Neural-network predictions for known or invented materials (not first-principles results).

| Compound | Space group | Method | Predicted band gap [eV] |
|---|---|---|---|
| B12H11BrN2O | P-1 | ML-HSE | 4.84 |
| TlBaI3 | Pnma | ML-HSE | 3.85 |
| Ga2Co2BrCl8F | P-1 | ML-HSE | 4.19 |
| MoWSe2S2 | Cc | ML-HSE | 1.38 |
| Y3ScSn3Sb20 | P63/mmc | ML-HSE | 0.00 |
| Be3AlPON4 | P21 | ML-DD-r2SCANH with spin-orbit coupling | 8.10 |
| Ca2ScNb2TlS10 | P2/m | ML-HSE | 1.10 |
| Bi2WO6 | Cmce | ML-DD-r2SCANH | 2.50 |
| W13S24 | P-1 | ML-HSE | 1.12 |
| NpPaCrCuO8 | Cmmm | ML-HSE | 1.84 |
| C18H20Cl4O6 | P-1 | ML-HSE | 4.35 |
| Ca2BeB12H13N | P4/nmm | ML-HSE | 5.45 |
| SrCaAg2Se2F2 | P4mm | ML-HSE | 2.04 |
| Cs3Hf2NpS9 | P-3m1 | ML-HSE | 0.62 |
| V3B7O12NI | I-4c2 | ML-HSE | 2.62 |
| RbPtO2 | Cmcm | ML-HSE | 1.47 |